These calculated values have been blurred a little, so none is exact

{"compound": "monoclinic HfO2", "system": "complex of Si replacing Hf and Y replacing Hf (Si_Hf–Y_Hf)", "method": "approximate HSE06", "binding energy (positive if they attract) (Si_Hf(0) + Y_Hf(-1) → Si_Hf–Y_Hf(-1)) [eV]": 0.34}